Values estimated by a neural network for possibly hypothetical materials:

ML-r²SCAN predicts that GaOF [P213] has an ion-clamped dielectric constant (r²SCAN) of 3.10. ML-HSE gives YLaO2Te [P21/c] an ε<sub>inf</sub> of 5.70. ML-HSE predicts that CaBi2TiO6 [R3] has an ε<sub>inf</sub> of 5.17. ML-r²SCAN gives HgCu<sub>2</sub>GeS<sub>4</sub> [P2<sub>1</sub>/m] an ion-clamped dielectric constant (r²SCAN) of 9.9. ML-r²SCAN predicts that AlLaO6SiSr [F-43m] has an ion-clamped dielectric constant (r²SCAN) of 4.01. ML-r2SCAN+U and HSE06 predicts that SiAgNiF<sub>6</sub> [C2] has an ε<sub>inf</sub> of 2.16. ML-r²SCAN gives K3NaOsO6 [R-3c] an ε<sub>inf</sub> of 3.80. ML-r²SCAN gives NbTaO<sub>5</sub> [P2<sub>1</sub>/c] an ion-clamped dielectric constant (r²SCAN) of 4.92. ML-r²SCAN gives Pt<sub>2</sub>Ga<sub>3</sub>Sr<sub>2</sub>S<sub>4</sub>O<sub>6</sub> [P2<sub>1</sub>/c] an ion-clamped dielectric constant (r²SCAN) of 5.57. ML-HSE predicts that MnOsF6 [P3m1] has an ε<sub>inf</sub> of 2.54. ML-r²SCAN gives VScLa<sub>2</sub>S<sub>6</sub> [P2<sub>1</sub>/c] an ε<sub>inf</sub> of 8.5. ML-HSE gives Zn2NiSeO6 [P2/m] an ε<sub>inf</sub> of 4.10. ML-HSE predicts that Co<sub>2</sub>LiBaO<sub>8</sub> [P312] has an ε<sub>inf</sub> of 4.83. ML-HSE predicts that Ca3MoO6 [R-3] has an ε<sub>inf</sub> of 3.73. ML-r2SCANh gives KTiOF3 [Ama2] an ε<sub>inf</sub> of 2.54. ML-HSE06, on the structure from r2SCAN+U gives V<sub>2</sub>Zn<sub>2</sub>BaO<sub>8</sub> [P-3] an ε<sub>inf</sub> of 3.10. ML-HSE gives SnTiO<sub>4</sub> [I4<sub>1</sub>md] an ε<sub>inf</sub> of 4.88. ML-r2SCAN+U and HSE06 gives KCoPt2O6 [P-31m] an ε<sub>inf</sub> of 4.61. ML-r²SCAN predicts that Zn<sub>3</sub>K<sub>2</sub>S<sub>4</sub> [Ibam] has an ion-clamped dielectric constant (r²SCAN) of 4.25. ML-HSE predicts that dolomite-type MnSnB<sub>2</sub>O<sub>6</sub> has an ε<sub>inf</sub> of 3.28. ML-r²SCAN predicts that La<sub>2</sub>CaO<sub>4</sub> [Pnma] has an ion-clamped dielectric constant (r²SCAN) of 4.15. ML-r²SCAN predicts that LaGdO3 [R3c] has an ε<sub>inf</sub> of 4.26. ML-HSE gives Ra2Sr3Ca3Ta4O18 [P-1] an ε<sub>inf</sub> of 3.81. ML-r²SCAN predicts that CuRb<sub>3</sub>Si<sub>4</sub> [Pmmn] has an ion-clamped dielectric constant (r²SCAN) of 6.87. ML-r²SCAN gives MgOAsP [I2<sub>1</sub>2<sub>1</sub>2<sub>1</sub>] an ion-clamped dielectric constant (r²SCAN) of 7.19. ML-r2SCAN+U and HSE06 predicts that Sr8Cr3RuO16 [I422] has an ε<sub>inf</sub> of 4.87. ML-HSE predicts that CoMgF<sub>5</sub> [C2/c] has an ε<sub>inf</sub> of 2.33. ML-r²SCAN predicts that MnRb<sub>3</sub>Br<sub>2</sub>Cl<sub>3</sub> [C2/m] has an ion-clamped dielectric constant (r²SCAN) of 2.62. ML-r²SCAN gives MgCa<sub>2</sub>B<sub>6</sub>Se<sub>12</sub> [R-3] an ε<sub>inf</sub> of 5.15. ML-r2SCAN+U and HSE06 gives Y<sub>2</sub>Li<sub>2</sub>SiTe<sub>4</sub>S<sub>2</sub> [P2<sub>1</sub>/m] an ε<sub>inf</sub> of 6.45. ML-HSE predicts that Ag2VO(P2O7) [P21/c] has an ε<sub>inf</sub> of 3.28. ML-HSE predicts that SrNdAsO5 [P3121] has an ε<sub>inf</sub> of 3.18.